These calculated values have been blurred a little, so none is exact

| Crystal | Symmetry | System | Method | Result |
|---|---|---|---|---|
| 4H-SiC | P63mc | S at a site normally held by C immediately neighbouring Ge substituting for Si | approximate HSE06 | binding energy associated with Ge_Si(0) + S_C(+1) → Ge_Si–S_C(+1) -0.19 eV |
| wurtzite GaN | - | Ge at a Ga site beside F at a N site | approximate HSE06 | binding energy for E_F pinned at the conduction band's bottom 0.72 eV |